Surrogate-model predictions

According to estimated HSE06, a Co atom at an interstitial site paired with a Cr interstitial in monoclinic HfO2 has a binding energy for all-neutral constituents of 0.54 eV.

At the estimated HSE06 level, the Fe_Cd-P_Cd pair in zinc-blende CdTe (F-43m) shows a binding energy (positive if they attract) (Fe_Cd(0) + P_Cd(-1) → Fe_Cd–P_Cd(-1)) of 0.17 eV.

At the ML-estimated HSE06 level, Nb on Mo's site next to interstitial Ni in 2H-MoS2 (P63/mmc) shows a binding energy (positive if they attract) (between neutral defects) of 1.3 eV.

According to estimated HSE06, the Na_Cu-F_i pair in Cu2O (Pn-3m) has a charge-conserving binding energy for Na_Cu(0) + F_i(0) → Na_Cu–F_i(0) of 0.65 eV.

At the ML-predicted HSE06 level, the Ga_Mg-Re_Mg pair in rock-salt MgO shows a fixed-charge binding energy (q = -1) of 0.74 eV.

At the ML-predicted HSE06 level, the first-neighbour pair formed by interstitial F and one C atom in place of a host Zr atom in monoclinic ZrO2 (P21/c) shows a stabilization energy of the pair in C_Zr(+1) + F_i(0) → C_Zr–F_i(+1) of 1.13 eV.

According to estimated HSE06, a complex of one C atom in place of a host Ti atom and one C atom in an interstitial position at nearest-neighbour separation in antiferrodistortive SrTiO3 has a binding energy of the neutral pair of 2 eV.

At the ML-predicted HSE06 level, Cl replacing a S atom paired with Sb at a Zn site in cubic ZnS shows a binding energy in the neutral charge state of 1.82 eV.

According to surrogate HSE06, the first-neighbour pair formed by a single Al atom replacing Ga and the Cu_i defect in 3C-GaP has a binding energy with the Fermi level at the valence band's top of 0.1 eV.

According to ML-estimated HSE06, the Ca_Al substitutional defect immediately neighbouring the Lu-on-Al substitution in rhombohedral perovskite LaAlO3 has a binding energy at E_F = mid-gap of 0.02 eV.

According to ML-predicted HSE06, N at a site normally held by O and the Hf_Sn substitutional defect side by side in alpha-SnO (P4/nmm) has a binding energy evaluated at the conduction band's bottom of -0.01 eV.

According to ML-HSE06, Be on Al's site next to Cl on O's site in alpha-Al2O3 (R-3c) has a binding energy (positive if they attract) (Be_Al(+1) + Cl_O(+1) → Be_Al–Cl_O(+2)) of 1.16 eV.

At the ML-estimated HSE06 level, Al on C's site next to interstitial Cu in cubic diamond (C) shows a binding energy associated with Al_C(-1) + Cu_i(+1) → Al_C–Cu_i(0) of 1.73 eV.

According to estimated HSE06, a complex of a single C atom replacing La and one C atom in place of a host O atom at nearest-neighbour separation in hexagonal La2O3 has a binding energy (positive if they attract) (C_La(+1) + C_O(-2) → C_La–C_O(-1)) of 3.06 eV.

According to surrogate HSE06, the Ga_Zr substitutional defect and the Ti-on-Hf substitution side by side in HfZrO4 (Pc) (an ordered alloy) has an association energy for Ga_Zr(-1) + Ti_Hf(0) → Ga_Zr–Ti_Hf(-1) of 0.21 eV.

According to ML-HSE06, Fe on Si's site next to interstitial O in α-quartz SiO2 has a binding energy (positive if they attract) (Fe_Si(+1) + O_i(+1) → Fe_Si–O_i(+2)) of 0.57 eV.

At the estimated HSE06 level, the first-neighbour pair formed by Br at a site normally held by As and the C_As substitutional defect in zinc-blende GaAs shows a binding energy of the +1 complex of 0.6 eV.

According to surrogate HSE06, a nearest-neighbor pair of an extra, interstitial Mn atom and O on the Se site in zinc-blende ZnSe (F-43m) has an energy lowering upon pairing, O_Se(0) + Mn_i(+2) → O_Se–Mn_i(+2) of 0.4 eV.

According to ML-HSE06, an Al atom occupying an In site next to substitutional Mg on the In sublattice in zinc-blende InP has a E_B (neutral) of -0.01 eV.

At the ML-estimated HSE06 level, Cr at an interstitial site and a single Be atom replacing Si on neighbouring sites in SiGe, ordered as zinc blende (the real alloy is random) shows an energy gain upon Be_Si(-2) + Cr_i(+1) → Be_Si–Cr_i(-1) of 1 eV.

At the ML-predicted HSE06 level, P on the Ga sublattice as a nearest neighbour of substitutional Ca on the Ga site in β-Ga2O3 (C2/m) shows a complex binding energy for total charge +1 of 1.12 eV.

According to surrogate HSE06, a nearest-neighbor pair of a B vacancy and a Te_As substitution in zinc-blende BAs has a binding energy with pair and constituents neutral of 2.69 eV.

At the ML-HSE06 level, Sc on Y's site next to Zr on Y's site in bixbyite Y2O3 shows a complex binding energy for total charge +1 of 0.1 eV.

At the ML-HSE06 level, Mn on Al's site next to interstitial C in wurtzite AlN shows a complex binding energy for total charge -3 of -0.54 eV.

According to surrogate HSE06, substitutional Na on the Ge site immediately neighbouring Mg substituting for Ge in α-quartz GeO2 (P3121) has a pair binding energy for a Fermi level at the conduction band's bottom of -3.61 eV.

At the ML-HSE06 level, interstitial Li beside F substituting for O in wurtzite BeO shows a binding energy associated with F_O(-1) + Li_i(+1) → F_O–Li_i(0) of 2 eV.

At the ML-predicted HSE06 level, the nearest-neighbour pair of one Ni atom in place of a host Ga atom and Si occupying one Ga site in wurtzite GaN (P63mc) shows a binding energy in the neutral charge state of 2.73 eV.

According to ML-predicted HSE06, substitutional Zn on the In sublattice next to an extra, interstitial Co atom in cubic In2O3 has a complex binding energy for total charge +1 of 1.39 eV.

According to estimated HSE06, Ba at a site normally held by Zn directly beside the Re-on-In substitution in InGaZnO4 (P2/m) (an ordered alloy) has a charge-neutral pair binding energy of 0.2 eV.

At the ML-estimated HSE06 level, a single C interstitial as a nearest neighbour of the Ca_Ti substitutional defect in anatase TiO2 shows an association energy for Ca_Ti(-1) + C_i(+4) → Ca_Ti–C_i(+3) of 0.76 eV.

At the ML-predicted HSE06 level, a complex of Mg replacing a Si atom and Zn on the C site in 4H-SiC (P63mc) shows a binding energy (attraction positive) for Mg_Si(-2) + Zn_C(0) → Mg_Si–Zn_C(-2) of 0.88 eV.

According to ML-estimated HSE06, Lu occupying one Hf site adjacent to the Nb-on-Si substitution in zircon-type HfSiO4 has a binding energy of the complex formed via Lu_Hf(0) + Nb_Si(+1) → Lu_Hf–Nb_Si(+1) of 0.19 eV.